Surrogate-model predictions

At the ML-estimated r2SCAN+rVV10 level, InP(111)A deposited on ZnSe(111)A shows a work of interfacial separation of 0.84 J m⁻².
At the ML-estimated r2SCAN+rVV10 level, Nb(111) deposited on Sn(110) shows a work of interfacial separation of 3.21 J m⁻².